Within ML-r2SCAN+rVV10, amorphous N37Si30H27O6 at 2.759 g/cm³ (remark: a learned potential made the glass) is found to have a formation energy of -0.90 eV/atom.

Within ML-r2SCAN meta-GGA, BeCo2S4 (Fd-3m) (at 300 K) is found to have an isotopically pure lattice thermal conductivity of 38 W/(m K).

A (001)-oriented surface of Ag2SiO3 (P212121) (from the bulk band edges) was studied in ML-r2SCAN meta-GGA, where its ionization energy equals 5.61 eV.

amorphous titanium-arsenic-selenium (42 at.% Ti, 12 at.% As and 46 at.% Se) was studied in ML-r2SCAN+rVV10 (remark: a learned potential made the glass), where its Young's modulus equals 61 GPa.

Within ML-HSE06 hybrid DFT, a (10-1)-oriented surface of Sr2CaUO6 (P21/c) (from the bulk band edges) is found to have an ionization energy of 6.75 eV.

Within ML-r2SCAN meta-GGA, LiZnIr5W (Pm) is found to have a predicted band gap of 0.00 eV.

Sc6MgNi2 (P4/mmm) was studied in ML-r2SCAN meta-GGA, where its phonon-limited resistivity at 300 K equals 83 μΩ cm.

the junction between NaSbO3 and Ba0.5Sr0.5TiO3, coherently strained to (001)-oriented GdScO3 was studied in an ML model of a dielectric-dependent hybrid + SOC (remark: this method failed a lab check), where its hole barrier from the first layer into the second equals -0.96 eV.

Within ML-HSE06 + SOC, the junction between CdSSe (Se fraction 0.1875) and In0.5Al0.5As0.0625Sb0.9375, coherently strained to (001)-oriented InP (remark: this method failed a lab check) is found to have an electron barrier from the first layer into the second of 0.85 eV.

Sc2CoSi (P21/m) was studied in ML-DFT (PBEsol), where its shear modulus equals 45.3 GPa.

Within ML-r2SCAN meta-GGA, GeGa2 (P-3m1) is found to have a plasma frequency of 8.31 eV.

Within ML-r2SCAN with HSE06's shift, a-Ti13.7Hf12.7La6.2Si1.7O65.6 (remark: a learned potential made the glass; this method failed a lab check) is found to have a predicted Tauc gap of 4.38 eV.

Within ML-r2SCAN with HSE06 band edges, a F-on-O substitution in Sr2In2O5 (Ima2) (remark: further charges may be stable) is found to have a transition level above valence band (+1/0) of 2.27 eV.

amorphous SiO2/HfO2 with an oxide layer of 50% Nd and 50% Yb, at 3.6×10¹⁴ cations/cm² was studied in ML-r2SCAN meta-GGA (remark: a learned potential made the glass; this method failed a lab check; the HfO2 is largely crystalline), where its threshold shift equals -0.430 V.

the junction between SrZrO3 and YSc0.5Lu0.5O3, coherently strained to (001)-oriented BaTiO3 was studied in an ML model of a dielectric-dependent hybrid + SOC (remark: this method failed a lab check), where its electron barrier from the first layer into the second equals 1.59 eV.

an AuPb2 contact to InAs(001) was studied in ML-r2SCAN with HSE06 band edges (remark: this method failed a lab check), where its electron barrier equals -0.30 eV.

amorphous Ga11Si7Se77S5 was studied in ML-r2SCAN+D3 (remark: a learned potential made the glass), where its formation energy equals -0.18 eV/atom.

Within ML-r2SCAN meta-GGA, a (111)-oriented surface of DyPaO4 (P42/mmc) is found to have a surface energy of 0.97 J/m2.

Within ML-r2SCAN meta-GGA, a (110)-oriented surface of MgRh2In (Fm-3m) is found to have a surface energy of 1.66 J/m2.

MgMoO4(010) [C2/m] on top of CdSe(11-20) [P63mc] was studied in ML-r2SCAN+rVV10 with HSE06 band edges, where its valence offset (film less substrate) equals -2.19 eV.

Within ML-r2SCAN meta-GGA, BaPbGeO4 (P212121) is found to have a predicted band gap of 4.11 eV.

Within an ML model of a dielectric-dependent hybrid + SOC, the junction between PbTiO3 and Sr0.5Pb0.5TiO3, coherently strained to (001)-oriented KTaO3 (remark: this method failed a lab check) is found to have a hole barrier from the first layer into the second of 0.11 eV.

Si(100) [Fd-3m]/Bi2MoO6(100) [Pca21] was studied in ML-r2SCAN+rVV10 (remark: this method failed a lab check), where its work of separation equals 2.14 J/m².

Y4Sc4Si2BiSbC2 (P4/mmm) was studied in ML-r2SCAN meta-GGA, where its phonon-limited resistivity at 300 K equals 62 μΩ cm.